# Predictions of a model fitted to DFT for known or invented materials (not first-principles results)

Q: What does ML-r2SCAN give for BeSiAs2 in Pna21?
A: The low-frequency dielectric constant is 10.6.

Task: estimate the ML-r2SCAN result for AgAl$_{7}$O$_{48}$Y$_{24}$ in Cm.
Answer: low-frequency dielectric constant 15.2

Task: estimate the ML-r2SCAN result for Na2HgSiO4 in I-42m.
Answer: low-frequency dielectric constant 9.4

Task: estimate the ML-r2SCAN result for InLaN$_{2}$ in C2/c.
Answer: low-frequency dielectric constant 34.5